Estimated by a model fitted to DFT

- wurtzite GaN, Ga_N-H_i complex: ML-estimated HSE06 charge-conserving binding energy for Ga_N(0) + H_i(+1) → Ga_N–H_i(+1) 0.82 eV
- 4H-SiC, complex of one C atom in an interstitial position and the I-on-C substitution at nearest-neighbour separation: ML-predicted HSE06 binding energy (positive if they attract) (I_C(+3) + C_i(0) → I_C–C_i(+3)) 0 eV